In place of calculations or measurements, all entries below give a machine-learned model's estimate of what the named method would yield. Some random noise has been added.

For a system consisting of a substitutional Bi atom immediately neighbouring the Bi_Ge substitutional defect in Ge (Fd-3m), the ML-HSE06 neutral binding energy (referenced to the two isolated neutral defects, positive if pairing is favoured) is 0.4 eV.
The ML-HSE06 data give the trapping energy (energy released when the neutral cluster binds one more neutral interstitial) for an interstitial Mo atom held at a complex of one vacancy and four Al on adjoining lattice sites in Si (Fd-3m) as about 1.96 eV.
For reference, the ML-HSE06 overall binding energy for a single AlN3V defect in Ge (remark: all defects neutral) is about 5.04 eV.
ML-HSE06 predicts the binding energy (energy released when two neutral defects form a neutral pair) for Re on the Si sublattice and the Sc interstitial in adjacent positions in the Si lattice to be 2.1 eV.
The ML-HSE06 prediction for the pair dissociation energy (energy needed to split the neutral pair into isolated neutral defects) of the first-neighbour pair formed by Au substituting for Si and H substituting for Si in SiGe, ordered as zinc blende (the real alloy is random) is about 0.65 eV.
The predicted defect binding energy (pair and separate parts all uncharged, positive means bound) for a complex of the B-on-Ge substitution and the Ca_Ge substitutional defect at nearest-neighbour separation in SiGe, ordered as zinc blende (the real alloy is random), using ML-HSE06, is 0.5 eV.
For the cluster binding energy (isolated neutral vacancy and dopants minus the neutral cluster) of the dopant-decorated vacancy InZnV in Ge (Fd-3m), ML-HSE06 yields 2.0 eV.
For substitutional Ru on the Si site next to substitutional Sn on the Si site in silicon, we find the ML-HSE06 pairing energy (isolated neutral defects minus neutral pair, positive if bound) to be about -0.04 eV.
Turning to Co at an interstitial site held at a vacancy whose nearest neighbours include three Be in silicon, the ML-HSE06 neutral-interstitial binding energy amounts to 2.2 eV.
Evaluating the defect-pair binding energy for Ca on the Ge sublattice as a nearest neighbour of one Pd atom in place of a host Ge atom in SiGe, ordered as zinc blende (the real alloy is random) (remark: all defects neutral) with ML-HSE06 gives about 0.8 eV.
Turning to a pair of adjacent defects in SiGe comprising N at a site normally held by Si and interstitial H (remark: all defects neutral), the ML-HSE06 defect-pair binding energy amounts to 1.9 eV.
For interstitial Li held at a vacancy decorated with three B on adjacent substitutional sites in Ge (Fd-3m), the neutral-interstitial binding energy expected from ML-HSE06 is 2.4 eV.
Note that the ML-HSE06 overall binding energy for a vacancy whose nearest neighbours include two P and one Al in germanium (remark: all defects neutral) is about 3.79 eV.
